crystal & functional & remark & work of separation [J/m²] \\
\hline
tetragonal SnO$_{2}$(100)/triclinic CaGe$_{2}$O$_{5}$(10$\bar{1}$) & ML-r2SCAN+rVV10 & this method failed a lab check & 1.4 \\
orthorhombic AuSn$_{4}$(010)/trigonal Ge$_{2}$Sb$_{2}$Te$_{5}$(0001) & ML-r2SCAN+rVV10 & this method failed a lab check & 0.4 \\